{"compound": "SrLa2GaN", "space_group": "P4/mmm", "method": "ML-r2SCAN+rVV10", "compression modulus [GPa]": 63}
{"compound": "AlZn4Ga14Rh3", "space_group": "P63/m", "method": "ML-r2SCAN+D4", "compression modulus [GPa]": 101}
{"compound": "Ga6Ir2FeBe3", "space_group": "Pmmm", "method": "ML-DFT (r2SCAN)", "compression modulus [GPa]": 143}
{"compound": "ScNiIn", "space_group": "Pmma", "method": "ML-DFT (r2SCAN)", "compression modulus [GPa]": 99}
{"compound": "Li2Te2O5", "space_group": "P21", "method": "ML-DFT (r2SCAN)", "compression modulus [GPa]": 30}
{"compound": "MgSc4HfN6", "space_group": "C2/m", "method": "ML-DFT (r2SCAN)", "compression modulus [GPa]": 207}
{"compound": "Ca3Cu2Sn3", "space_group": "Cmcm", "method": "ML-DFT (PBEsol)", "compression modulus [GPa]": 54}
{"compound": "LiSmS2", "space_group": "R-3m", "method": "ML-DFT (r2SCAN)", "compression modulus [GPa]": 48}